{"formula": "rhombohedral LuCu2Zr2F15", "sg": "R3c, No. 161", "xc": "ML-PBE0", "remark": "without LO-TO splitting", "highest Γ-point phonon frequency [cm⁻¹]": 660}
{"formula": "monoclinic La2GaAg7Te4S4", "sg": "P2/m, No. 10", "xc": "ML-DFT (r2SCAN)", "remark": "without LO-TO splitting", "highest Γ-point phonon frequency [cm⁻¹]": 324}
{"formula": "Tc2SbOSi2", "sg": "C2", "xc": "ML-HSEsol", "remark": "without LO-TO splitting", "highest Γ-point phonon frequency [cm⁻¹]": 670}
{"formula": "monoclinic Sm2MnV6CoB2O16", "sg": "P21, No. 4", "xc": "ML-r2SCAN+U", "remark": "without LO-TO splitting", "highest Γ-point phonon frequency [cm⁻¹]": 1073}
{"formula": "monoclinic CsH4C2PO6", "sg": "P21, No. 4", "xc": "ML-DFT (r2SCAN)", "remark": "without LO-TO splitting", "highest Γ-point phonon frequency [cm⁻¹]": 3214}
{"formula": "rhombohedral K2TlBiCl6", "sg": "R3, No. 146", "xc": "ML-r2SCAN+rVV10", "remark": "without LO-TO splitting", "highest Γ-point phonon frequency [cm⁻¹]": 242}
{"formula": "triclinic In6Ga2Se9S3", "sg": "P-1, No. 2", "xc": "ML-r2SCANh", "remark": "without LO-TO splitting", "highest Γ-point phonon frequency [cm⁻¹]": 339}
{"formula": "cubic ordered Mg0.25Cd0.75S", "sg": "P-43m, No. 215", "xc": "ML-r2SCAN+rVV10", "remark": "without LO-TO splitting", "highest Γ-point phonon frequency [cm⁻¹]": 336}